Neural-network predictions for real and hypothetical materials (not first-principles results)

We ran an ML model of a learned potential on amorphous As95Al5 oxynitride with 31% N and found that its density ρ is 3.94 g/cm³.

When a-As73Ge27 is calculated with ML-r²SCAN+D3 (remark: a learned potential made the glass), the predicted electronic band gap ignoring tail states is 1.34 eV.

When Ca2CdTe3 (P-3m1) is calculated with ML-HSE06 hybrid DFT, the high-frequency dielectric constant is 7.19.

We ran ML-r²SCAN+rVV10 on Si7H7BrO2 (P321) and found that its effective mass of electrons is 1.23 m_e.

We ran ML-r²SCAN+rVV10 with HSE06 band edges on Al(110)/monolayer SnSe (remark: this method failed a lab check) and found that its n-type Schottky barrier is 0.58 eV.

When a solid solution of titanium in copper at a temperature of 750 K is calculated with ML-r2SCAN meta-GGA, the ΔG_seg (bulk → GB) is -0.43 eV.

We ran ML-r2SCAN meta-GGA on CaHf7MgTa3C4N12 (Cmmm) and found that its elastic shear modulus is 149 GPa.

When delafossite YbAgO2 is calculated with ML-r2SCAN meta-GGA, the predicted E_g is 0.44 eV.

We ran ML-HSE06 hybrid DFT on ScNb6F18 (01-12) (R-3) (from the bulk band edges) and found that its E_vac − E_VBM is 5.34 eV.

We ran ML-r2SCAN meta-GGA on the (30-32) surface of TiPdSn (P-62m) and found that its surface formation energy is 1.30 J/m2.

When the orthorhombic Cu3Al(001)/monoclinic Y2Si2O7(110) interface is calculated with ML-r²SCAN+rVV10 with HSE06 band edges (remark: this method failed a lab check), the n-type Schottky barrier is 2.12 eV.

When dimanganese phosphide (Cccm) is calculated with ML-DFT (PBEsol), the bulk modulus K is 230 GPa.

We ran ML-r2SCAN meta-GGA on Ni3HgO4 (Pmn21) and found that its α_V/3 at 300 K is 5.9 ×10⁻⁶ K⁻¹.

We ran ML-r2SCAN meta-GGA on HfMo2O8 (C2/c) and found that its effective mass of a hole (m*_h) is 3.8 m_e.

We ran ML-r2SCAN meta-GGA on Y5Ir4Al10 (210) (P4/mbm) and found that its surface formation energy is 1.67 J/m2.

When the amorphous HfSiO4/BeZr interface is calculated with ML-r2SCAN meta-GGA (remark: a learned potential made the glass), the unrelaxed work of separation is 2.77 J/m2.

We ran ML-r²SCAN+rVV10 on Cd(0001) on YAlO3(100) (orthorhombic perovskite structure) (remark: this method failed a lab check) and found that its interfacial work of separation is 0.70 J/m2.

When NiSn2 (332) (I4/mcm) is calculated with ML-r2SCAN meta-GGA, the electron work function is 4.36 eV.

We ran ML-r²SCAN+rVV10 on monolayer WSSe (Se side down) on Y(10-10) and found that its unrelaxed work of separation W_sep is 1.39 J/m2.

When ZrTiSe4 (001) (P2/m) is calculated with ML-rev-vdW-DF2, the electron work function is 5.62 eV.

We ran ML-r2SCAN meta-GGA on Rh3PdIn4 (Im-3m) and found that its electron-phonon resistivity at 300 K is 14.1 micro-ohm cm.

We ran ML-r2SCAN meta-GGA on AgGa(TeO4)2 (001) (C2/m) and found that its E_vac − E_VBM is 5.68 eV.

We ran ML-r²SCAN+rVV10 on Pt(111)/monolayer ZrNCl and found that its unrelaxed work of separation W_sep is 0.40 J/m2.

We ran ML-r²SCAN+rVV10 on C14H14MnN2O5Se2 (Ima2) (remark: without LO-TO splitting) and found that its highest phonon wavenumber at q = 0 (without LO–TO splitting) is 3426 cm-1.